At the ML-DFT (r2SCAN) level, AgAu2Cu [P4/mmm] shows a shear modulus G of 30.4 GPa.
At the ML-r²SCAN+rVV10 level, the (100) GaAg5 surface [C2/m] shows a γ_surf of 1.18 J/m^2.
At the ML-hybrid DFT (HSE06) level, S on Sb's site in ZnSb2O6 [P42/mnm] (remark: further charges may be stable) shows a (1+/0) level relative to the valence band maximum of 2.22 eV.
According to ML-HSE06, on the structure from r²SCAN+U, TiMnK2O5 [Ima2] has a high-frequency relative permittivity of 4.17.
At the ML-DFT (r2SCAN) level, the (10-11) SnMg7Rb5K28P17 surface [P3m1] shows a γ_surf of 0.30 J/m^2.
According to ML-r²SCAN+rVV10, a neutral Sr vacancy in SrTe2 [Pa-3] (Sr-rich) has a defect formation energy of 5.69 eV.
At the ML-hybrid DFT (HSE06) level, the (100) Ag8SnP8Ru7O40 surface [P2_1] (from the bulk band edges) shows an ionization potential (IP) of 6.94 eV.
According to ML-r²SCAN+rVV10, glassy Zn26.6Si10.5Sn5.1O57.8 (remark: a learned potential made the glass) has a Young's modulus of elasticity of 92 GPa.
At the ML-DFT (r2SCAN) level, ZrHfSi4N8 [P6_122] shows an effective hole mass of 1.60 m_0.
At the ML model of an optimally tuned hybrid with spin-orbit coupling level, InGeSiAs [I212121] shows a predicted band gap of 0.87 eV.
According to ML-DFT (r2SCAN), Al12Fe7 [Pmma] has a mean linear CTE at room temperature of 11.1 ppm/K.
At the ML-r²SCAN+rVV10 level, C3H14FCrN2O6P2 [P-1] shows an effective mass of electrons of 23.5 m_0.